In place of calculations or measurements, all entries below give a machine-learned model's estimate of what the named method would yield. Some random noise has been added.

System: the Ir(111)/BaO-ended BaSnO3(001) (cubic perovskite structure) junction incorporating a sheet density of 2.0e14 carbon atoms per cm² (remark: this method failed a lab check: a work of adhesion's change between two substrates); functional: ML-estimated r2SCAN+rVV10; relaxed separation work (lower of the values for leaving the impurity on the film or on the substrate): 1.3 J/m².
Within ML-estimated r2SCAN+rVV10, the work of separation (relaxed, with the impurity staying on whichever surface gives the lower energy) for the Bi(0001)/Al-ended Nb2AlC(0001) (211 MAX structure) interface after the addition of 2.4e14 hydrogen atoms per square centimetre (remark: this method has passed no lab check, and failed one on pairs that react) comes to about 1.0 J/m².
Estimated interfacial dopant segregation energy for the boron interstitial at the interface of BaGe6 on Si(001) (remark: an idealized interface) (ML-estimated r2SCAN meta-GGA): -3.5 eV.
In the ML-estimated HSE06 hybrid DFT description of Si on Hf's site next to interstitial Mn in HfO2 (Pca21), the pairing energy (neutral pair from neutral constituents, energy cost of separating the pair) is 2.05 eV.
The ML-estimated r2SCAN+rVV10 result for the work of separation (relaxed, with the impurity staying on whichever surface gives the lower energy) of the Al(001)/MgO(001) (rock salt structure) interface with 3.8 atoms/nm² of carbon (remark: this method failed a lab check: a work of adhesion's change between two substrates) is 0.8 J/m².
As for a film of Rh(001) on TiO2(110) (rutile structure) with 6.5 boron atoms per square nanometre at the interface (remark: this method failed a lab check: a work of adhesion's change between two substrates), the interfacial work of separation (both surfaces relaxed, impurity retained by the one that binds it more strongly) with ML-estimated r2SCAN+rVV10 comes out at about 1.2 J/m².
The value we adopt for the ML-estimated r2SCAN meta-GGA segregation energy (final minus initial energy as the dopant leaves the semiconductor interior for the best interface site) of interstitial platinum at the interface of Ca on Si(111) (remark: an idealized interface) is -3.20 eV.
The ML-estimated HSE06 hybrid DFT number for the association energy for neutral pair from neutral constituents (positive means attraction) of the La-Nb pair (La_Zn–Nbᵢ) in wurtzite ZnO (P6₃mc, no. 186) is -0.15 eV.
Estimated work of separation (relaxed separated slabs minus the joined interface, per unit area, with the impurity on its preferred side) for the Ta(110)/N-ended Ta2N(11-21) (ε-Fe2N structure) stack with a sheet density of 3.9e14 manganese atoms per cm² between the layers (remark: this method has passed no lab check, and failed one on pairs that react) (ML-estimated r2SCAN+rVV10): 4.22 J/m².
Method: ML-estimated r2SCAN meta-GGA; property: bulk-to-interface segregation energy; structure: the F_i defect at the junction of amorphous Si0.2Ti0.8O2 and SiGe(001) (remark: an idealized interface; a learned potential made the glass); value: -1.33 eV.
The predicted segregation energy (dopant energy at the best interface site minus that inside the semiconductor) for substitutional beryllium placed at the Cu3Se2-on-Si(001) interface (remark: an idealized interface), using ML-estimated r2SCAN meta-GGA, is -1.4 eV.
The ML-estimated HSE06 hybrid DFT functional places the pair binding energy for neutral defects (positive if bound) for a pair made of a S interstitial defect and an Ag interstitial defect (S_i–Ag_i) in zircon-type ZrSiO4 at 3.83 eV.
Density functional theory with ML-estimated HSE06 hybrid DFT puts the binding energy (positive if they attract) (between neutral defects) for the O-Mn pair (O_Si–Mn_Si) in elemental silicon at about 1.8 eV.
